Estimated by a model fitted to DFT

Within ML-r2SCAN, O on Si moving with a neighbouring V_Si in the +1 charge state in SiC (3C) is found to have a hopping barrier for long-range diffusion of 7.02 eV. Within estimated HSE06, the nearest-neighbour configuration of the Lu-on-Hf substitution and the Ta-on-Hf substitution in HfO2 in Pca21 (remark: shallow levels aren't counted) is found to have a E(-4/-5) − E_VBM of 5.68 eV.